Machine-learning estimates, not calculations

Calculations on Nb<sub>2</sub>AlC (0001)/YB<sub>4</sub> (100) with estimated r²SCAN+rVV10 yield an interfacial work of separation of 3.21 J m⁻². Calculations on YB<sub>2</sub> (11-20)/LiPb (10-11) with estimated r²SCAN+rVV10 yield an interfacial work of separation of 1.54 J m⁻². With estimated r²SCAN+rVV10, we obtain for HoRh (100)/InBi (001) an interfacial work of separation of 2.38 J m⁻². With estimated r²SCAN+rVV10, we obtain for Fm-3m Al(100) on P6422 TaSi2(10-11) an interfacial work of separation of 2.66 J m⁻². With estimated r²SCAN+rVV10, we obtain for TaO<sub>2</sub> (110)/Pt<sub>2</sub>B (0001) an interfacial work of separation of 2.02 J m⁻². With estimated r²SCAN+rVV10, we obtain for LaCu<sub>2</sub> (10-10)/CrO<sub>2</sub> (100) an interfacial work of separation of 3.2 J m⁻². With estimated r²SCAN+rVV10, we obtain for BaSnO<sub>3</sub> (100)/KTaO<sub>3</sub> (100) an interfacial work of separation of 1.19 J m⁻². Calculations on Cu (111)/BaS<sub>3</sub> (001) with estimated r²SCAN+rVV10 (remark: this method failed a lab check: work of separation) yield an interfacial work of separation of 1.58 J m⁻². With estimated r²SCAN+rVV10, we obtain for BaO (100)/CaGa<sub>2</sub>As<sub>2</sub> (10-14) an interfacial work of separation of 0.93 J m⁻². With estimated r²SCAN+rVV10, we obtain for TaTe<sub>2</sub> (20-1)/RbCaF<sub>3</sub> (110) (remark: this method failed a lab check: work of separation) an interfacial work of separation of 0.27 J m⁻². Calculations on Cmce Ga(001) on Pnnm CuSe2(010) with estimated r²SCAN+rVV10 yield an interfacial work of separation of 0.98 J m⁻². Calculations on t-HfO<sub>2</sub> (101)/BaNiF<sub>6</sub> (11-20) with estimated r²SCAN+rVV10 yield an interfacial work of separation of 0.74 J m⁻². With estimated r²SCAN+rVV10, we obtain for TiW (110) [bcc (110)]/Li<sub>2</sub>AgSb (100) (remark: this method failed a lab check: work of separation) an interfacial work of separation of 2.06 J m⁻². Calculations on Zr<sub>5</sub>Ge<sub>3</sub> (10-10)/CsCl (110) with estimated r²SCAN+rVV10 (remark: this method failed a lab check: work of separation) yield an interfacial work of separation of 0.85 J m⁻². With estimated r²SCAN+rVV10, we obtain for NbIr<sub>3</sub> (110)/Ca (111) an interfacial work of separation of 3.38 J m⁻². With estimated r²SCAN+rVV10, we obtain for TiSe<sub>2</sub> (0001)/Mo<sub>2</sub>GaC (10-12) an interfacial work of separation of 1.32 J m⁻². With estimated r²SCAN+rVV10, we obtain for P4132 Ta3Al2C(110) on Pm-3m BaZrO3(110) (remark: this method failed a lab check: work of separation) an interfacial work of separation of 1.92 J m⁻². With estimated r²SCAN+rVV10, we obtain for ZrTe<sub>5</sub> (010)/Nb (110) an interfacial work of separation of 1.77 J m⁻². Calculations on NbIr<sub>3</sub> (100)/Nb<sub>3</sub>Te<sub>4</sub> (10-10) with estimated r²SCAN+rVV10 yield an interfacial work of separation of 2.61 J m⁻². Calculations on Cs<sub>2</sub>TeBr<sub>6</sub> (111)/BaMg<sub>2</sub>P<sub>2</sub> (0001) with estimated r²SCAN+rVV10 yield an interfacial work of separation of 0.42 J m⁻². Calculations on Pm-3m RuAl(111) on P63/mmc PtSn(10-10) with estimated r²SCAN+rVV10 yield an interfacial work of separation of 3.19 J m⁻². Calculations on Fddd TiSi2(001) on Pm-3n Nb3Te(111) with estimated r²SCAN+rVV10 yield an interfacial work of separation of 3.65 J m⁻². With estimated r²SCAN+rVV10, we obtain for CoPt (001)/TiGa<sub>3</sub> (001) an interfacial work of separation of 5.25 J m⁻². Calculations on TaGe<sub>2</sub> (10-11)/Ag (110) with estimated r²SCAN+rVV10 yield an interfacial work of separation of 1.91 J m⁻².